Machine-learning estimates, not calculations

Formula; Symmetry; Case; Theory; Remark; Result
hexagonal La2O3; P-3m1; complex of W at a La site and substitutional W on the La sublattice; surrogate HSE06; shallow levels aren't counted; position of the +2/0 level above the VBM 3.97 eV
tetragonal rutile SnO2; -; Be_Sn-C_O complex; ML-estimated HSE06; shallow levels aren't counted; ε(+5/+4) referenced to the valence band edge 0.23 eV
rutile TiO2; -; Be interstitial beside Sc substituting for Ti; estimated HSE06; shallow levels aren't counted; ε(+1/0) − E_V 3.07 eV
diamond cubic Si; -; extra, interstitial Si atom beside a Be_Si substitution; ML-predicted HSE06; shallow levels aren't counted; +1/0 thermodynamic level (from VBM) 0.35 eV
fluorite CaF2; -; extra, interstitial Be atom beside Be in place of one Ca atom; surrogate HSE06; shallow levels aren't counted; energy of the +2/0 transition above the valence band top 6.23 eV
ZB GaAs; -; F_As-Zn_Ga pair; ML-HSE06; shallow levels aren't counted; thermodynamic charge transition level (+1/-1) from the valence band 1.06 eV
bixbyite Sc2O3; -; V_O-Mn_i pair; ML-predicted HSE06; shallow levels aren't counted; +3/+2 level, VBM-referenced 2.98 eV
diamond (C); -; gallium atom occupying a carbon site paired with a potassium interstitial; surrogate HSE06; shallow levels aren't counted; position of the +1/0 level above the VBM 0.43 eV
hafnon (HfSiO4); -; complex of substitutional Ag on the Hf sublattice and Ga in place of one O atom; ML-HSE06; shallow levels aren't counted; transition level above valence band (+4/+2) 1.37 eV
wurtzite GaN; -; complex of Na on the Ga sublattice and interstitial Na at nearest-neighbour separation; ML-estimated HSE06; shallow levels aren't counted; thermodynamic 0/-1 level above the valence band 0.64 eV
wurtzite ZnO; -; N atom occupying an O site next to an O atom at an interstitial site; ML-HSE06; shallow levels aren't counted; +1/0 ionization level above the VBM 1.29 eV
alpha-SnO; P4/nmm; Re at a Sn site beside Ga substituting for Sn; ML-HSE06; shallow levels aren't counted; +2/+1 ionization level above the VBM 0.34 eV
rhombohedral LaAlO3; -; Be at a La site next to W replacing an Al atom; surrogate HSE06; shallow levels aren't counted; 0/-1 level, VBM-referenced 4.54 eV
beta-Ga2O3; -; Be on the Ga sublattice in the first coordination shell of an interstitial O atom; surrogate HSE06; shallow levels aren't counted; location of ε(-1/-3) above the valence band edge 3.87 eV
sphalerite ZnTe; -; Ta on the Zn site beside S in place of one Te atom; surrogate HSE06; shallow levels aren't counted; +1/0 ionization level above the VBM 1.65 eV
Si2N2O; Cmc21; first-neighbour pair formed by an empty N lattice site and N at a site normally held by O; surrogate HSE06; shallow levels aren't counted; transition level above valence band (+1/0) 1.18 eV
monoclinic HfO2; -; I_O-Ti_Hf complex; estimated HSE06; shallow levels aren't counted; thermodynamic charge transition level (-1/-2) from the valence band 5.45 eV
monoclinic ZrO2; -; nearest-neighbor pair of a S_O substitution and a nitrogen atom occupying an oxygen site; estimated HSE06; shallow levels aren't counted; location of ε(+3/+1) above the valence band edge 1.86 eV
2H-AlN; -; one Hf atom in place of a host Al atom with a single I atom replacing N as its nearest neighbour; surrogate HSE06; shallow levels aren't counted; ε(0/-1) referenced to the valence band edge 5.22 eV
cubic ZnS; -; Si on S's site next to interstitial N; ML-estimated HSE06; shallow levels aren't counted; transition level above valence band (+1/0) 1.23 eV
zinc-blende InP; -; complex of Ti replacing an In atom and an In atom at an interstitial site; ML-predicted HSE06; shallow levels aren't counted; ε(+2/+1) above the valence band maximum 0.67 eV
α-Al2O3; -; Sr on Al's site next to interstitial H; estimated HSE06; shallow levels aren't counted; ε(0/-2) above the valence band maximum 6.04 eV
bixbyite In2O3; -; Cu_i interstitial paired with interstitial F; estimated HSE06; shallow levels aren't counted; thermodynamic charge transition level (+1/0) from the valence band 1.79 eV
β-Si3N4; P6_3/m; pair made of vanadium at an interstitial site and C incorporated on the N sublattice; estimated hybrid DFT (HSE06); shallow levels aren't counted; transition level above valence band (+1/0) 3.16 eV